A fitted model's guesses for materials that may not exist:

When Cs2MnF6 in P63mc is calculated with ML-r2SCAN+U, the slope of ln(magnetic moment) vs. ln(volume) is 0.05.
We ran ML-DFT-r2SCAN on MnCo6B4Mo in Fmm2 and found that its ε″(633 nm) is 28.1.